# Estimates from a network trained on simulations for materials that may not exist

Compound; Symmetry; Theory; Result
trigonal ThCoNH; P-3m1; ML-r2SCAN; predicted band gap 0.0 eV
(100)-oriented cubic LiRuIn2 surface; Fm-3m; ML-PBEsol; work function 3.5 eV